# Approximate values from a learned model for materials that may not exist (not simulated directly)

crystal  theory  remark  predicted Tauc gap energy E_T [eV]
amorphous B53Al47 oxynitride with 28% N  ML-r²SCAN with HSE06's shift  a learned potential made the glass; this method failed a lab check  5.4
amorphous Al91N9 oxide  ML-r²SCAN with HSE06's shift  a learned potential made the glass; this method failed a lab check  5.3
amorphous Si82Zr18 oxynitride with 7% N  ML-r²SCAN with HSE06's shift  a learned potential made the glass; this method failed a lab check  5.3
amorphous Si-Al-Y-O-N (cation ratio Si:Al:Y = 54:26:20, N/(N+O) = 0.18)  ML-r²SCAN with HSE06's shift  a learned potential made the glass; this method failed a lab check  5.4